Estimated by a model fitted to DFT

4H-silicon carbide, Ge–Ge complex (Ge_C–Ge_Si)
functional: ML-hybrid DFT (HSE06)
association energy for neutral defects (positive if bound): -0.1 eV

baddeleyite-type hafnium oxide, Ca–Na complex (Ca_Hf–Na_Hf)
functional: ML-estimated hybrid DFT (HSE06)
association energy for Ca_Hf (q = 0) + Na_Hf (q = 0) → (Ca_Hf–Na_Hf) (q = 0) (positive if bound): 1.13 eV

wurtzite aluminum nitride (space group P6_3mc, no. 186), C–P complex (C_N–P_N)
functional: ML-predicted hybrid DFT (HSE06)
remark: shallow levels aren't counted
(0/-1) thermodynamic transition level above the valence band edge: 2.16 eV

corundum (alumina), O–Y complex (O_Al–Y_Al)
functional: ML-hybrid DFT (HSE06)
association energy for O_Al (q = -3) + Y_Al (q = 0) → (O_Al–Y_Al) (q = -3) (positive if bound): 1.2 eV